Surrogate-model predictions.

ML-r2SCAN gives the (01-12) surface of BiPO4 (P3121) (from the bulk band edges) an IP of 7.75 eV.